# Estimates from a network trained on simulations (not simulated directly)

* Al7Ga14Bi9SO47 (space group Cc): ML-PBE0 static ε_r 20.6
* LiSrAs (space group F-43m): ML-r2SCANh static ε_r 12.7